Surrogate-model predictions

| crystal | symmetry | system | method | result |
|---|---|---|---|---|
| monoclinic HfO2 | P21/c | Br atom occupying an O site next to a H interstitial | surrogate HSE06 | reaction energy gain for Br_O(-1) + H_i(-1) → Br_O–H_i(-2) 0.29 eV |
| 3C-SiC | - | single Cl atom replacing C as a nearest neighbour of Cl at a site normally held by C | ML-HSE06 | binding energy of the pair in charge state +6 -3.25 eV |